Estimates for ideal, clean interfaces

## CaSnF6(01-12)/CdCN2(01-12) junction
surrogate r²SCAN+rVV10 results
work of separation W_sep: 0.41 J/m²

## Cu3Au(100)/V6C5(0001) junction
surrogate r²SCAN+rVV10 results
work of separation W_sep: 4.28 J/m²

## Bi2O2Te(103)/Tb2O2Te(103) junction
surrogate r²SCAN+rVV10 results
work of separation W_sep: 1.31 J/m²

## LiGa(110)/NbP(001) junction
surrogate r²SCAN+rVV10 results
work of separation W_sep: 2.7 J/m²

## YAg(111)/Cd(0001) junction
surrogate r²SCAN+rVV10 results
work of separation W_sep: 1.95 J/m²

## Pt(110)/Bi2TeO5(100) junction
surrogate r²SCAN+rVV10 results
remark: this method failed a lab check: work of separation
work of separation W_sep: 1.25 J/m²

## Nb(111)/YIr2(111) junction
surrogate r²SCAN+rVV10 results
work of separation W_sep: 4.48 J/m²

## P63mc MoN(10-10) on I-43d Y2C3(100)
surrogate r²SCAN+rVV10 results
work of separation W_sep: 2.37 J/m²

## FeNi(100)/NdCd(100) junction
surrogate r²SCAN+rVV10 results
work of separation W_sep: 3.36 J/m²

## VNi3(001)/HfH2(112) junction
surrogate r²SCAN+rVV10 results
work of separation W_sep: 3.41 J/m²

## ZrB12(110)/V(110) junction
surrogate r²SCAN+rVV10 results
work of separation W_sep: 5.98 J/m²

## Mo2N(101)/LaNi2(110) junction
surrogate r²SCAN+rVV10 results
work of separation W_sep: 3.52 J/m²

## BaHI(001)/ZnSb2O6(100) junction
surrogate r²SCAN+rVV10 results
work of separation W_sep: 0.61 J/m²

## SrHfO3(010)/CaHI(001) junction
surrogate r²SCAN+rVV10 results
work of separation W_sep: 0.4 J/m²

## Fd-3m Ge(100) on Fm-3m Na2O(111)
surrogate r²SCAN+rVV10 results
work of separation W_sep: 0.46 J/m²

## BaMoO4(112)/cubic BN(110) junction
surrogate r²SCAN+rVV10 results
work of separation W_sep: 1.06 J/m²

## AlInN2(100) [wurtzite (11-20)]/KMgF3(100) junction
surrogate r²SCAN+rVV10 results
work of separation W_sep: 1.44 J/m²

## Fe(110) coating on YTaO4(010)
surrogate r²SCAN+rVV10 results
remark: this method failed a lab check: a work of adhesion's change between two substrates
work of separation W_sep: 1.09 J/m²

## Pm-3m Po(100) on R-3m CuCrO2(11-20)
surrogate r²SCAN+rVV10 results
remark: this method failed a lab check: work of separation
work of separation W_sep: 0.88 J/m²

## TaRu(110)/Ta3AlC2(0001) junction
surrogate r²SCAN+rVV10 results
work of separation W_sep: 5.4 J/m²

## Pd3Sn(110)/SrAg5(0001) junction
surrogate r²SCAN+rVV10 results
work of separation W_sep: 2.67 J/m²

## Ti3B4(001)/Ni3P(110) junction
surrogate r²SCAN+rVV10 results
work of separation W_sep: 3.62 J/m²

## CoAl(110) coating on Sr-terminated SrHfO3(101)
surrogate r²SCAN+rVV10 results
remark: this method failed a lab check: a work of adhesion's change between two substrates
work of separation W_sep: 1.24 J/m²

## CaO(100)/GaF3(10-14) junction
surrogate r²SCAN+rVV10 results
work of separation W_sep: 0.7 J/m²